Values estimated by a neural network for known or invented materials (not calculations).

Na2 O3 Pd1 (No. 8), (10-1) surface plane
functional: ML-r2SCAN
ionization energy: 4.35 eV

amorphous Ti75Zn21Ta4 oxide
functional: ML-r2SCAN
remark: a learned potential made the glass
static dielectric constant: 28.3

Ag1 Hg2 Zr5 (No. 132), (001) surface plane
functional: ML-r2SCAN
adsorption energy of H by r2SCAN: -0.91 eV

Zn3(PO4)2 (zinc phosphate) (No. 15)
functional: ML-r2SCAN
electronic permittivity: 2.70

Ag6 Fe1 Sn6 Y2 (No. 10)
functional: ML-r2SCAN
plasma frequency: 3.25 eV

β-Al1.25In0.5Ga0.25O3/β-Ga2O3 on β-Al0.75In0.25GaO3(001)
functional: an ML model of a dielectric-dependent hybrid + SOC
remark: this method failed a lab check
hole barrier from the first layer into the second: -0.11 eV

LiMo2O6 (R3), (11-20) surface
functional: ML-RPBE
adsorption energy of OH by RPBE: -0.26 eV

SrAl2Si3O10 (I4)
functional: ML-r2SCAN
shear modulus: 35.4 GPa

Ga6 Ir3 Pt9 Si2 Sm4 (No. 12)
functional: ML-r2SCAN
bulk modulus: 166 GPa

Ba4 Nb2 O12 Te1 (No. 160), tellurium-site antimony, defect formation energy minimized over growth conditions
functional: ML-r2SCAN with HSE06 band edges
remark: further charges may be stable
formation energy with Fermi level in mid gap: 0.24 eV

Ge1 P1 Ru2 Y1 (No. 107), neutral vacant germanium site, Ge-rich regime
functional: ML-r2SCAN
formation energy: 3.43 eV

ZrGa2 on Ge(001)
functional: ML-r2SCAN with HSE06 band edges
remark: this method failed a lab check
electron barrier: 0.40 eV